Estimates, from a fitted model

# ML-estimated shear modulus G [GPa]; ML-estimated indentation hardness [HV]
Ge0.93Sn0.07 | 45.3, 616
Mo0.18Ti2.82Al1.1C1.8 | 123, 743
orthorhombic CeNi4Sn [Cmmm, No. 65] | 50, 607
Hf0.15Ti0.85C0.99 | 187, 2875
Na0.91Ca0.032Al0.968Mg0.09Si2O6 | 84, 1313
SrSbPd | 25.9, 268
O4PdSr2 | 57, 715
Be3Bi2Ga6Nb2O20 | 54, 780